ML estimates for known or invented materials:

Fe5Si2B(001) surface (I4/mcm, no. 140) | an ML model of the study of adsorption in HSE06 (starting from r2SCAN's structures) | HSE06-calculated oxygen adsorption energy ΔE_O: -0.42 eV
Ta4Mn3WSi16 (P222), (311) surface | ML-RPBE | RPBE adsorption energy of CO: -1.53 eV
Pd5SnAu (P4/mmm), (112) surface | ML-RPBE | RPBE adsorption energy of CO: -1.55 eV
Mn5Co6Ge(131) surface (C2/m, no. 12) | ML-RPBE | RPBE adsorption energy of N: -1.02 eV
CuZnSb (F-43m), (110) surface | ML-RPBE | RPBE adsorption energy of S: -0.54 eV
Ti2ZrN(110) surface (P4/mmm, no. 123) | an ML model of the study of adsorption in HSE06 (starting from r2SCAN's structures) | HSE06-calculated hydrogen adsorption energy ΔE_H: -1.18 eV
HfCoSi(11-21) surface (P-62m, no. 189) | an ML model of the study of adsorption in HSE06 (starting from r2SCAN's structures) | HSE06 adsorption energy of CO: -2.24 eV
Sc2Si2O7 (P-1), (-112) surface | ML-r²SCAN | F adsorption energy (r2SCAN): 0.78 eV